Approximate values from a learned model for known or invented materials (not calculations):

Formula & Theory & Remark & Electron barrier from the first layer into the second [eV] \\
\hline
junction between SiGe (Ge fraction 0.28125) and SiGe (Ge fraction 0.25) grown on Si(001) & ML-HSE06 with spin–orbit coupling & this method failed a lab check & -0.01 \\